Machine-learning estimates, not calculations

surrogate r2SCAN+rVV10 run on Nb(110) (Im-3m)/Ti2C(100) (Fd-3m) junction finished: work of separation W_sep = 3.6 J/m2
surrogate r2SCAN+rVV10 run on PtP2(100) (Pa-3)/BaMg2Bi2(0001) (P-3m1) junction finished: work of separation W_sep = 1.21 J/m2
surrogate r2SCAN+rVV10 run on NbGe2(0001) (P6_222)/Xe(110) (Fm-3m) junction (remark: this method failed a lab check: work of separation) finished: work of separation W_sep = 0.26 J/m2
surrogate r2SCAN+rVV10 run on HfC(001) covered by Ni(001) (remark: this method has passed no lab check, and failed one on pairs that react) finished: work of separation W_sep = 3.25 J/m2
surrogate r2SCAN+rVV10 run on RuSi(110) (P2_13)/NaBr(110) (Fm-3m) junction finished: work of separation W_sep = 0.51 J/m2
surrogate r2SCAN+rVV10 run on P-43n Ag3PO4(100) on C2/c Li3TaO4(001) finished: work of separation W_sep = 1.18 J/m2
surrogate r2SCAN+rVV10 run on N-terminated Ti3AlN(111) covered by K(110) (remark: this method has passed no lab check, and failed one on pairs that react) finished: work of separation W_sep = 1.08 J/m2
surrogate r2SCAN+rVV10 run on P63/mcm Hf5Al3N(10-10) on Fm-3m Co2MnGa(110) finished: work of separation W_sep = 3.86 J/m2